Approximate values: calculated results with some random noise added.

The approximate r2SCAN+rVV10 result for the interfacial work of separation of Fm-3m lanthanum monosulfide (100) with an I4/mcm pentamolybdenum trisilicide (101) overlayer is about 2.33 J m⁻².
Within approximate r2SCAN+rVV10, the interfacial work of separation for Pm-3m cesium auride (110) with a F-43m silicon carbide (110) overlayer comes to about 0.98 J m⁻².
Using approximate r2SCAN+rVV10, we find that the interfacial work of separation for P-4m2 AlInP2(100) [zincblende (110)] with a Fm-3m cadmium oxide (100) overlayer is about 1.51 J m⁻².
Density functional theory with approximate r2SCAN+rVV10 puts the interfacial work of separation for P-3m1 hafnium disulfide (0001) with a P63/mmc osmium(0001) overlayer (remark: this method failed a lab check: work of separation) at 1.19 J m⁻².
As for P-3m1 titanium disulfide (0001) with an I41md tantalum phosphide (101) overlayer (remark: this method failed a lab check: work of separation), the interfacial work of separation with approximate r2SCAN+rVV10 comes out at 1.0 J m⁻².
The value we adopt for the approximate r2SCAN+rVV10 interfacial work of separation of Fm-3m rubidium telluride (111) with a R-3 manganese titanate (0001) overlayer is 0.45 J m⁻².
Method: approximate r2SCAN+rVV10; property: interfacial work of separation; structure: C2/m arsenic telluride (001) with a Cmcm strontium pyrotantalate (010) overlayer; value: 0.97 J m⁻².
When Fm-3m La(111) on Fm-3m Li2S(110) (remark: this method failed a lab check: work of separation) is treated with approximate r2SCAN+rVV10, the interfacial work of separation is about 0.7 J m⁻².
The approximate r2SCAN+rVV10 data give the interfacial work of separation for P3121 tellurium(10-10) with an I4/mmm molybdenum disilicide (101) overlayer (remark: this method failed a lab check: work of separation) as 1.09 J m⁻².
Modelling P42/mnm molybdenum dioxide (101) with a Pm-3m PrMg(111) overlayer with approximate r2SCAN+rVV10, one finds that the interfacial work of separation is about 3.0 J m⁻².
In approximate r2SCAN+rVV10, the interfacial work of separation associated with Pm-3m Sr3BiN(110) with a Pm-3m TiRu(110) overlayer (remark: this method failed a lab check: work of separation) is about 0.79 J m⁻².
